Q: What does ML-DFT-r2SCAN give for BaSrZr2Cr2O12 [P21]?
A: The optical dielectric constant is 3.75.

Q: What does ML-DFT-r2SCAN give for amorphous As66Y34 oxide (remark: a learned potential made the glass)?
A: The estimated E_gap (incl. tail states) is 3.64 eV.

Q: What does ML-DFT-r2SCAN give for YIn deposited on BAs(001)?
A: The areal energy density of the interface is -0.50 J m-2.

Q: What does ML-r2SCAN+rVV10 give for amorphous Sb52Ga21Zn18Ta9 oxide (remark: a learned potential made the glass)?
A: The density (d) is 6.08 g/cc.

Task: estimate the ML-DFT-r2SCAN result for the (100) surface plane of La6SnO12 (lanthanum tin oxide) [P-1, No. 2].
Answer: vacuum work function 4.27 eV

Task: estimate the ML-r2SCAN+rVV10 result for the α-In2Se3 monolayer (tetrahedral In down)/TiN(110) interface.
Answer: unrelaxed W_sep 2.77 J m-2

Q: What does ML-r2SCAN+rVV10 give for the Cd(0001)–Zr-terminated 211 MAX-structured Zr2SnC(0001) interface (remark: this method failed a lab check)?
A: The work of interfacial separation per unit area is 2.85 J m-2.

Task: estimate the ML-DFT-r2SCAN result for intermetallic Ni3Co [I4/mmm, No. 139].
Answer: estimated electronic band gap 0.00 eV

Task: estimate the ML-r2SCAN+rVV10 with HSE06 band edges result for an orthorhombic AuSn4(001) contact on tetragonal Si3Ge(110) [diamond structure (100)] (remark: this method failed a lab check).
Answer: φBn 0.47 eV

Q: What does ML-r2SCAN+rVV10 give for Bi2CuLu2KSe7 [Fmm2, No. 42]?
A: The heat of formation is -1.17 eV per atom.

Task: estimate the ML-DFT-r2SCAN result for intermetallic Y3ZnGa12 [C2/m, No. 12].
Answer: ħω_p 4.72 eV

Task: estimate the ML-r2SCAN with HSE06 band edges result for a vacant Ba site in BaSnN2 (barium tin nitride) [P21/c, No. 14] (in the growth that favours it most) (remark: further charges may be stable).
Answer: defect formation enthalpy with the Fermi energy at midgap 3.32 eV

Q: What does ML-DFT-r2SCAN give for the (112) surface plane of ZrTaTi3Si2Ni15 [Imm2, No. 44]?
A: The surface energy is 2.33 J m-2.

Q: What does ML-DFT-r2SCAN give for a-CaTiMg (atomic ratio Ca:Ti:Mg = 75:18:7) (remark: a learned potential made the glass; the modulus is about 15% above a fully relaxed glass's)?
A: The Young's modulus is 19.7 GPa.

Task: estimate the ML-DFT-r2SCAN result for the (122) surface plane of CoFe2B (cobalt iron boride) [Pnma, No. 62].
Answer: vacuum work function 4.49 eV

Task: estimate the ML model of the study of adsorption in HSE06+D4 (starting from r2SCAN+rVV10's structures) result for the (01-12) surface plane of intermetallic NiPt3Al3 [R-3, No. 148].
Answer: ΔE_O* (HSE06+D4) -0.38 eV